Surrogate-model predictions

[ML-DFT-HSE06] cubic indium oxide, complex of interstitial O and Ta incorporated on the In sublattice: binding energy ((Ta_{In}-O_{i}) (q = +2) formed from Ta_{In} (q = +2) + O_{i} (q = 0), positive = bound) = 0.62 eV
[ML-DFT-HSE06] 3C-SiC (F-43m), S on C's site next to Zn on Si's site (remark: shallow levels aren't counted): (+/0) charge transition level above the VBM = 0.19 eV
[estimated DFT-HSE06] zinc-blende SiGe (F-43m, #216), complex of Zn incorporated on the Ge sublattice and Sc incorporated on the Si sublattice, an ordered alloy (remark: shallow levels aren't counted): (2−/3−) charge transition level above the VBM = 0.67 eV
[estimated DFT-HSE06] hafnium silicate (I4_1/amd, #141), complex of an interstitial F atom and Sn incorporated on the Si sublattice: binding energy ((Sn_{Si}-F_{i}) (q = 0) formed from Sn_{Si} (q = 0) + F_{i} (q = 0), positive = bound) = 0.51 eV
[ML-predicted DFT-r2SCAN] SnO (P4/nmm), C migration by the vacancy mechanism, tetragonal, on O's site, paired with a vacancy of O, charge 0: migration barrier = 1.53 eV
[surrogate DFT-HSE06] InGaZnO4 (P2/m), Al on Zn's site next to S on O's site, an ordered alloy (remark: shallow levels aren't counted): (3+/+) charge transition level above the VBM = 0.67 eV
[estimated DFT-HSE06] rhombohedral LaAlO3 (R-3c), W on La's site next to interstitial H: binding energy (n-type limit, EF = Ec, positive = bound) = 1.12 eV
[surrogate DFT-HSE06] θ-Al2O3 (C2/m), K on Al's site next to Mn on Al's site (remark: shallow levels aren't counted): (+/0) charge transition level above the VBM = 1.09 eV
[ML-DFT-HSE06] wurtzite aluminum nitride (P6_3mc, #186), complex of Y incorporated on the Al sublattice and Ta incorporated on the Al sublattice (remark: shallow levels aren't counted): (+/0) charge transition level above the VBM = 4.25 eV
[ML-predicted DFT-HSE06] germanium-I, complex of a Br substitutional and a B substitutional: binding energy (EF = Ev + Eg/2, positive = bound) = 0.5 eV
[surrogate DFT-HSE06] sinoite (disilicon dinitride oxide), complex of an interstitial Cl atom and an O-on-N antisite defect (remark: shallow levels aren't counted): (+/0) charge transition level above the VBM = 1.12 eV
[ML-predicted DFT-HSE06] rutile (titanium dioxide), complex of Li incorporated on the Ti sublattice and C incorporated on the O sublattice: binding energy ((C_{O}-Li_{Ti}) (q = -4) formed from C_{O} (q = -1) + Li_{Ti} (q = -3), positive = bound) = -0.34 eV